These calculated values have been blurred a little, so none is exact

According to approximate HSE06, a missing Y atom beside a Zr atom occupying an Y site in bixbyite Y2O3 has a neutral binding energy of 3.7 eV.
At the approximate HSE06 level, one N atom in place of a host O atom with the H_i defect as its nearest neighbour in cassiterite (SnO2) shows a binding energy (positive if they attract) (between neutral defects) of 1.91 eV.
At the approximate HSE06 level, C migration by the interstitial mechanism in GeO2 [P3121] (α-quartz, charge 0) shows an energy barrier for diffusion (excluding formation) (along [0 0 1]) of 2.77 eV.
According to approximate r2SCAN, Fe interstitial with charge 0 in Ge (diamond-cubic, unpaired electrons: 2) (remark: The search reached its limit of time before it had tried every likely hop, so a lower path is likelier than usual; By the program's test, r2SCAN's top is a crossing of two electronic states, and not a smooth saddle) has a migration barrier (in all three dimensions) of 0.12 eV.
At the approximate HSE06 level, the first-neighbour pair formed by F at a site normally held by C and a vacant C site in 4H-SiC shows a position of the 0/-1 level above the VBM of 2.29 eV.
According to approximate HSE06, Be on In's site next to Zn on In's site in zinc-blende InP has a binding energy (Fermi level at mid-gap) of 0.14 eV.
According to approximate HSE06, the Ge_Ga-O_i complex in β-Ga2O3 [C2/m] has a E_B (neutral) of 1.51 eV.
At the approximate HSE06 level, a complex of aluminum substituting for gallium and a vacant indium site in crystalline InGaZnO4, with Ga and Zn ordered in rows (remark: the host may rearrange around Al_Ga–v_In(0); Al_Ga–v_In can rearrange into a lower defect; the host may rearrange around v_In(0)) shows a binding energy with pair and constituents neutral of 0.17 eV.